Estimates from a network trained on simulations

[ML-r²SCAN] cubic NiB3PdRh3 [Pm-3m]: modulus of rigidity = 82 GPa
[ML-r²SCAN] rhombohedral Ac2S3 [R-3c], (01-12) slab: ionization potential (IP) = 4.9 eV
[ML-r²SCAN] Nb12CuSnP9 [I-42d]: modulus of rigidity = 93 GPa
[ML-r²SCAN] rhombohedral ZrTe [R-3], (02-21) slab: surface energy = 0.8 J m⁻²
[ML-r²SCAN+rVV10 with HSE06 band edges] monolayer ZrSe2 on Nb2CS2 (remark: this method failed a lab check): n-type Schottky barrier height = 0.7 eV
[ML-r²SCAN] tetragonal Nb3Ge2 [P4/mbm]: intrinsic resistivity at 300 K = 63 micro-ohm cm
[ML-r²SCAN] largely disordered AuHf in contact with a-ZrO2 (remark: a learned potential made the glass; this method failed a lab check): effective metal work function = 3.6 eV
[ML-r²SCAN+rVV10] monoclinic SrTc3Cl3F11 [P2/c]: CBM effective mass = 26 m_e
[ML-r²SCAN+rVV10] Im-3m Ta(110) on I-42d CdSnP2(110), fit 2 (remark: this method failed a lab check): ideal work of separation (W_sep) = 3.1 J m⁻²
[ML-r²SCAN] tetragonal ordered Hg0.5Zn0.5Te [P-4m2], (001) slab: CH3 adsorption energy using the regularized-restored SCAN (r²SCAN) functional = 1.7 eV
[ML-r²SCAN with HSE06 band edges] PdSi on N-terminated diamond(111) (remark: this method failed a lab check): n-type Schottky barrier height = 0.9 eV
[ML-r²SCAN] TlBr3 [Pnnm]: electronic part of the relative permittivity at the r²SCAN level = 5.1
[ML-LDA] orthorhombic SrCa2Ag2ZnSi3 [Cmcm], (001) slab: E_vac − E_F = 3.0 eV
[ML-r²SCAN with HSE06's shift] a-Si-Al-Zr-O-N (cation ratio Si:Al:Zr = 84:11:5, N/(N+O) = 0.11) (remark: a learned potential made the glass; this method failed a lab check): predicted Tauc bandgap E_g = 5.3 eV
[ML-r²SCAN] Y3Ti6In4AgIr3 [Cm]: E_form = -0.6 eV atom⁻¹
[ML-r²SCAN] monoclinic SiSCl2 [C2/c], (31-1) slab: ionization potential (IP) = 7.1 eV
[ML-r²SCAN+rVV10] a-As–Te–Se (16 at.% As, 45 at.% Te and 39 at.% Se) (remark: a learned potential made the glass): ΔE_f = 0.1 eV atom⁻¹
[ML-r²SCAN] cubic Fe6ZnGaN [F-43m], Zn_Fe + Fe_Zn antisite pair, charge: 0: formation energy of a pair of neighbouring anti-site defects = 0.3 eV
[ML-r²SCAN+rVV10] ScSnSbS5 [P-1]: bulk modulus K = 30 GPa
[ML-r²SCAN with hybrid band edges] amorphous La0.8Hf0.2O1.6 on GaN (remark: a learned potential made the glass; this method failed a lab check): electron tunneling barrier = 1.8 eV
[ML-r²SCAN] Mg2CuSi2O7 [Pmma]: static dielectric constant κ = 6.4
[ML-HSE] MnGeAsO6 [C2/c]: predicted bandgap energy = 2.2 eV
[ML-r²SCAN] hexagonal Al6Pd2Rh4Se3Cl3 [P-62m]: E_form = -0.9 eV atom⁻¹
[ML-DD-RSH-CAM] trigonal HfS2 [P-3m1], P incorporated on the S sublattice (P_S) (remark: further charges may be stable): (1+/0) level relative to the valence band maximum = 0.6 eV